Rough figures, taken from calculations and perturbed at random

crystalline InGaZnO4, with Ga and Zn ordered in rows, nearest-neighbor pair of a F atom at an interstitial site and a N atom occupying an O site | approximate HSE06 (remark: N_O–F_i can rearrange into a lower defect; F_i can rearrange into a lower defect) | charge-conserving binding energy for N_O(0) + F_i(-1) → N_O–F_i(-1): 0.01 eV
bulk 2H-WSe2, first-neighbour pair formed by N substituting for Se and Ta occupying one W site | approximate HSE06 | energy lowering upon pairing, N_Se(0) + Ta_W(-1) + h⁺ → N_Se–Ta_W(0): 0.5 eV